This document contains no calculations or measurements, only machine-learned estimates of what each named method would give. Some random noise has been added.

The ML-r2SCAN data give the best-site segregation energy (interface minus semiconductor interior) for the amorphous Zr0.7La0.3O1.85/Si(001) heterointerface hosting nickel at an interstitial site (remark: an idealized interface; a learned potential made the glass) as -0.1 eV.
Based on ML-HSE06, the Eb (positive = bound) for neutral pair from neutral constituents for a Ru–Pd defect pair (Ru_i–Pd_i) in A-La2O3 is estimated at 0.64 eV.
Result for a single platinum interstitial at an interface site in the Yb/Si(111) stack (remark: an idealized interface), ML-r2SCAN level, segregation energy (energy change on moving the dopant from inside the semiconductor to its most stable interface site): -3.36 eV.
Note on the TaSi2 (CrSi2 type)/Ge(111) heterointerface hosting the Te_Ge substitutional defect (remark: an idealized interface): segregation energy (final minus initial energy as the dopant leaves the semiconductor interior for the best interface site) with ML-r2SCAN is -1.82 eV.
Based on ML-HSE06, the association energy (neutral defects, positive = bound) for F on N's site next to O on N's site in h-BN (P63/mmc) is estimated at 3.11 eV.
For Al3Sc(111) bonded to C49-type TiSi2(111) with 2.9e14 atoms/cm² of carbon in between (remark: this method has passed no lab check, and failed one on pairs that react), ML-r2SCAN+rVV10 gives the relaxed work of separation as 2.52 J m-2.
For interstitial cobalt at an interface site in the amorphous Al2O3/Si(001) stack (remark: an idealized interface; a learned potential made the glass), the bulk-to-interface segregation energy expected from ML-r2SCAN is about -0.5 eV.
The value we adopt for the ML-r2SCAN dopant segregation energy (positive if the dopant prefers the semiconductor interior to every interface site) of an extra carbon atom between lattice sites located at the SiGe3(001)/amorphous Ta0.8Zr0.2O2.4 boundary (remark: an idealized interface; a learned potential made the glass) is -2.9 eV.
The ML-HSE06 value of the E$_{b}$ (> 0 is attractive) for neutral pair from neutral constituents for a pair made of interstitial titanium and interstitial zinc in bixbyite In$_{2}$O$_{3}$ (Ia$\bar{3}$, No. 206) is about -0.2 eV.
ML-r2SCAN | magnesium on a host lattice site at the boundary between SiGe(110) and a film of CoSi2 (remark: an idealized interface) | segregation energy | about -1.13 eV
What does ML-r2SCAN give for the relaxed work of separation (impurity left on the energetically preferred surface) of ScPO4(100) coated with In(101), with boron at a coverage of 3/4 ML at the boundary (remark: not checked against measurements)? 0.3 J m-2.
At the ML-r2SCAN level, the segregation energy (best interface site versus semiconductor bulk, negative values favour pile-up) for the bismuth-on-Ge substitution at the interface between Nb5Si3 and Ge(111) (remark: an idealized interface) is about -1.2 eV.
We report the ML-r2SCAN dopant segregation energy for iron at an interstitial site at the interface of SiGe(110) with an overlayer of Nb3Ge (A15) (remark: an idealized interface) as -2.6 eV.
The table lists the ML-HSE06 binding energy Eb (neutral defects, positive = bound) for an Au–Cl defect pair (Au_i–Cl_P) in GaP (gallium phosphide) as about 1.6 eV.
